At the ML-r2SCAN meta-GGA level, the interface between PtGe2 and Si (110), with segregated Al shows an interface energy of 0.4 J/m².

According to ML-r2SCAN meta-GGA, the interface between VIr3 and AlGaSb2 (001) has an interface energy of 0.7 J/m².

At the ML-r2SCAN meta-GGA level, the interface between LaS and Ge (111) shows an interface energy of 0.6 J/m².

At the ML-r2SCAN meta-GGA level, V3Pd on N-terminated diamond(001) shows an interface energy of 2.0 J/m².

At the ML-r2SCAN meta-GGA level, Au3In on InAlP2(110) shows an interface energy of 0.4 J/m².

According to ML-r2SCAN meta-GGA, the interface between ZrBi and Si (111), with segregated Hf has an interface energy of 0.2 J/m².

According to ML-r2SCAN meta-GGA, the interface between WIr and InGaAs2 (110) has an interface energy of 1.2 J/m².

At the ML-r2SCAN meta-GGA level, the interface between Mo3Si and Ga2AsSb (001) shows an interface energy of 1.5 J/m².